crystal & method & remark & interface separation energy [J/m²] \\
\hline
Zn(0001)/monoclinic tungsten trioxide-structured WO3(010) stack & ML-r2SCAN+rVV10 & this method failed a lab check & 0.52 \\